Estimated by a model fitted to DFT

| Crystal | Symmetry | Case | Functional | Remark | Result |
|---|---|---|---|---|---|
| wurtzite AlN | - | Hf_Al substitutional defect directly beside Mn occupying one Al site | surrogate HSE06 | shallow levels aren't counted | +2/+1 charge-state transition energy above the VBM 0.76 eV |
| hexagonal La2O3 | - | +2 state of Zr interstitial | ML-predicted r2SCAN | - | long-range migration barrier 1.59 eV |
| crystalline InGaZnO4, with Ga and Zn ordered in rows | - | Al_Zn substitution paired with Nb replacing a Zn atom | ML-predicted HSE06 | - | association energy for Al_Zn(+1) + Nb_Zn(+3) → Al_Zn–Nb_Zn(+4) -0.81 eV |
| β-Ga2O3 | - | Cr interstitial beside Al in place of one Ga atom | ML-HSE06 | shallow levels aren't counted | transition level above valence band (+3/+2) 1.39 eV |
| 4H-SiC | - | S on C's site next to interstitial Be | ML-predicted HSE06 | shallow levels aren't counted | +1/0 thermodynamic level (from VBM) 2.62 eV |
| HfO2 | Pca21 | Fe on interstitial sites in charge state 0, polar orthorhombic | ML-estimated HSE06 | - | kinetic barrier to long-range diffusion 1.58 eV |
| HfSiO4 | I41/amd | Ag migration by the interstitial mechanism, zircon-type, charge -1 | ML-estimated r2SCAN | - | activation energy for migration 0.19 eV |
| α-Al2O3 | - | Fe_Al-Si_Al pair | surrogate HSE06 | - | energy lowering upon pairing, Fe_Al(+2) + Si_Al(+1) → Fe_Al–Si_Al(+3) -0.83 eV |
| diamond-cubic Ge | - | 1NN complex of a single N interstitial with C at a site normally held by Ge | estimated HSE06 | - | defect-pair binding energy for C_Ge(0) + N_i(0) → C_Ge–N_i(0) 0.98 eV |
| zinc-blende InP | F-43m | first-neighbour pair formed by the Y_In substitutional defect and a single Sn atom replacing In | ML-predicted HSE06 | - | binding energy (positive if they attract) (Sn_In(+1) + Y_In(0) → Sn_In–Y_In(+1)) 0 eV |
| sinoite (Si2N2O) | - | O_N-Te_N complex | ML-estimated HSE06 | shallow levels aren't counted | thermodynamic 0/-2 level above the valence band 5.33 eV |
| rhombohedral LaAlO3 | R-3c | Ta substituting for La next to W on the La site | ML-HSE06 | - | binding energy (positive if they attract) (between neutral defects) 0.86 eV |
| HfZrO4 | Pc | Na on Zr's site next to a vacancy of Hf, an ordered alloy | estimated HSE06 | - | defect-pair binding energy for Na_Zr(-3) + v_Hf(-1) → Na_Zr–v_Hf(-4) 0.39 eV |
| silicon | - | Bi on Si's site next to interstitial Na | ML-estimated HSE06 | shallow levels aren't counted | location of ε(+1/0) above the valence band edge 0.95 eV |
| GaAs | - | interstitial Ta atom, q = +3, zinc-blende | ML-predicted r2SCAN | - | migration barrier 1.69 eV |
| α-quartz SiO2 | P3221 | nearest-neighbour pair of a single Zn atom replacing Si and a single Si vacancy | ML-estimated HSE06 | - | binding energy (positive if they attract) (Zn_Si(+1) + v_Si(0) → Zn_Si–v_Si(+1)) 2.87 eV |